AgCu2PS4(110)/CdTe(110) heterostructure
functional: ML-r2SCAN+rVV10 with HSE06 band edges
valence-band edge of AgCu2PS4 above that of CdTe: -0.17 eV

cubic CdS(110)/HoN(100) junction
functional: ML-r2SCAN+rVV10
remark: this method failed a lab check
work of separation: 0.72 J/m²

bcc W(110)/CdSnP2(110) junction
functional: ML-r2SCAN+rVV10
remark: this method failed a lab check
work of separation: 2.99 J/m²

Te-Na glass (47 at.% Na, balance Te)
functional: ML-r2SCAN+rVV10
remark: a learned potential made the glass
E-modulus: 23.4 GPa

triclinic NiV2O6
functional: ML-r2SCAN+U
electron effective mass m*: 4.7 m_e

(010) MgB2C2 surface [#57]
functional: ML-r²SCAN
ionization potential (IP): 2.37 eV

(010) Na2Co(H2P2O7)2·2H2O surface [#2], from the bulk band edges
functional: ML-HSE
ionization potential (IP): 7.24 eV

Lu deposited on Si(110), with segregated Au
functional: ML-r²SCAN
interface energy E_int: -1.71 J/m²

Au2Bi deposited on CdTe(110)
functional: ML-r²SCAN
interface energy E_int: 0.37 J/m²

1L PtTe2 on a Sn(101) electrode
functional: ML-r2SCAN+rVV10 with HSE06 band edges
remark: this method failed a lab check
electron barrier height: 0.70 eV

GaN–a-Zr0.9P0.1O2.05 interface
functional: ML-r2SCAN with hybrid band edges
remark: a learned potential made the glass; this method failed a lab check
electron tunneling barrier: 1.60 eV

(10-10) Zr14Ti6GeP7N7 surface [#194]
functional: ML-RPBE
OH adsorption energy (RPBE): -1.86 eV

monolayer GeSe on PdBi2
functional: ML-r2SCAN+rVV10 with HSE06 band edges
remark: this method failed a lab check
electron barrier height: 0.73 eV

(121) Ca3Ag4Ge4 surface [#71]
functional: an ML model of the study of adsorption in HSE06+D4 (starting from r2SCAN's structures)
E_ads of COOH (HSE06+D4): -1.44 eV

Ba2AgIn4Ga3 [P-4m2]
functional: ML-r²SCAN
heat of formation: -0.45 eV/atom

CuZn(110) on Sr-ended SrVO3(001) (cubic perovskite structure)
functional: ML-r2SCAN+rVV10
remark: this method failed a lab check
work of separation: 0.97 J/m²

Al2TeS2 [R-3m]
functional: ML-r2SCAN+rVV10
effective mass of holes: 0.75 m_e

SrCa2Sb2 [#164]
functional: ML-r2SCAN+rVV10
remark: without LO-TO splitting
highest Γ-point phonon frequency: 189 cm⁻¹

bilayer As3Se4
functional: ML-r2SCAN+rVV10
remark: this method failed a lab check
work of separation: 0.317 J/m²

BaSr3Mo2O10 [P-1], Ni on Mo's site
functional: an ML model of the study of a defect (r2SCAN, against HSE06's band edges, with one trapped carrier's self-interaction removed)
remark: further charges may be stable
mid-gap defect formation energy in the most favourable chemical-potential limit: 2.98 eV

ZnMnTeO6 [#102]
functional: ML-r2SCAN+U
electron effective mass m*: 1.22 m_e

Ca2In deposited on CdSe(0001)
functional: ML-r²SCAN
interface energy E_int: -2.46 J/m²

ordered Ca0.25Sr0.75F2 [#221], lithium-for-strontium substitution (LiSr)
functional: ML-r2SCAN with HSE06 band edges
remark: further charges may be stable
(1+/0) thermodynamic transition level above the valence band edge: 1.10 eV

Sc5Al4Si10 [P4/mbm]
functional: ML-GGA-PBEsol
resistivity ρ at 300 K: 39.9 μΩ cm

CsZnAs [#216]
functional: ML-r²SCAN
electronic contribution to the dielectric constant: 9.1

HfC deposited on c-BN(110)
functional: ML-r2SCAN with HSE06 band edges
remark: this method failed a lab check
electron barrier height: 3.17 eV

Cu3HgF8 [Amm2]
functional: ML-HSE
estimated E_gap: 4.23 eV

ordered ZnSe0.875S0.125 [#216], nitrogen-for-sulfur substitution (NS)
functional: ML-r2SCAN with HSE06 band edges
remark: further charges may be stable
(0/1−) thermodynamic transition level above the valence band edge: 0.09 eV

Mo, dilute limit of Sr doping
functional: ML-r²SCAN
heat of solution ΔH_sol from the pure element: 4.84 eV

(110) K7NbV8Cu7S25 surface [#2]
functional: ML-r2SCAN+rVV10
surface energy γ: 0.39 J/m²

fcc Co(111)/AlF3(10-11) junction
functional: ML-r2SCAN+rVV10
remark: this method failed a lab check
work of separation: 0.66 J/m²

Ni9Bi2Te7S5 [#187]
functional: ML-r²SCAN
resistivity ρ at 300 K: 69 μΩ cm